Surrogate-model predictions

We ran ML-estimated r2SCAN+rVV10 on the hexagonal Ti(10-10)/hexagonal Al5C3N(0001) interface (remark: this method failed a lab check: work of separation) and found that its interface separation energy is 2.75 J/m^2.

We ran ML-estimated r2SCAN+rVV10 on Pm-3m YAg(100) on I4/mmm TiH2(101) and found that its interface separation energy is 2.05 J/m^2.

When the hexagonal NdGa2(0001)/orthorhombic NiGe(001) interface is calculated with ML-estimated r2SCAN+rVV10, the interface separation energy is 2.66 J/m^2.

We ran ML-estimated r2SCAN+rVV10 on the tetragonal Pt3Ge(101)/cubic LiF(100) interface (remark: this method failed a lab check: work of separation) and found that its interface separation energy is 0.38 J/m^2.

We ran ML-estimated r2SCAN+rVV10 on the cubic Po(100)/orthorhombic Al2TiO5(011) interface (remark: this method failed a lab check: work of separation) and found that its interface separation energy is 0.3 J/m^2.

When the rhombohedral PtTe(0001)/trigonal Ac2O3(0001) interface is calculated with ML-estimated r2SCAN+rVV10 (remark: this method failed a lab check: work of separation), the interface separation energy is 1.21 J/m^2.

We ran ML-estimated r2SCAN+rVV10 on the hexagonal ZrB2(0001)/cubic ZrRu(111) interface and found that its interface separation energy is 5.36 J/m^2.

When P-31c Ti3O(10-10) on P4/mmm FePt(101) is calculated with ML-estimated r2SCAN+rVV10, the interface separation energy is 3.94 J/m^2.

When the cubic SrTiO3(100)/tetragonal ThCl4(001) interface is calculated with ML-estimated r2SCAN+rVV10, the interface separation energy is 0.95 J/m^2.

We ran ML-estimated r2SCAN+rVV10 on the cubic KBr(110)/cubic NaF(100) interface and found that its interface separation energy is 0.25 J/m^2.

We ran ML-estimated r2SCAN+rVV10 on the cubic ScAl3(100)/cubic Co2FeSi(111) interface and found that its interface separation energy is 4.65 J/m^2.

We ran ML-estimated r2SCAN+rVV10 on Fm-3m Th(111) on I41/amd Mg2NF(001) (remark: this method failed a lab check: work of separation) and found that its interface separation energy is 1.35 J/m^2.